Estimates, from a fitted model

# ML-estimated bulk modulus [GPa]; ML-estimated thermal conductivity k [W/(m K)]; ML-estimated volume per atom [Å³]; ML-estimated Debye temperature θ_D [kelvins]
Zr2CO, 220 37.1 12.60 566
Pt2Sm3O8F (space group Pnma, No. 62), 170 2.28 12.64 354
GaV4Te8, 56 1.37 24.9 207
SiS, 28 10.3 21.6 334
yttrium monohydride, 66 25.6 16.77 385
Zn13N2, 80 17.9 14.66 285
Ta0.35Sc0.65C0.994, 210 24.5 12.15 626
CrLaP3, 110 3.54 18.23 387
Mn2TaPO8, 100 3.37 11.90 445
Ag2Ga, 90 68 16.64 241
Y0.85N0.15H1.88 (space group Fm-3m, No. 225), 77 14.8 11.11 510
SiRu2S3O11, 52 4.12 12.59 388
Tb2Zr2O7, 170 1.95 13.25 521
V3O4, 190 6.7 9.88 599
Tl3S2Cl3F24, 12 0.62 16.33 146
PrRu4P10.2Ga1.8, 160 5.6 15.65 491
CrK5, 4.9 37.5 60.6 111
ZnSe0.1S0.9, 76 7.9 20.0 334
CrAgTe2, 46 0.64 25.0 143
Ru2N, 310 22.2 11.18 414
V4Fe39Au2, 150 18.4 12.38 409
LuAsS, 100 4.95 19.45 307
Fe2Be3Si6O18, 140 6.9 11.31 686
Ti0.2Zr0.8Te3, 39 6.2 28.6 185